| Crystal | Symmetry | Case | Theory | Diffusion energy barrier [eV] |
|---|---|---|---|---|
| orthorhombic Ca2BeSb2 | Ibam | Be vacancy migration, ion charge: 2, path: the easiest | ML-r2SCAN+rVV10 on a learned potential's paths | 1.31 |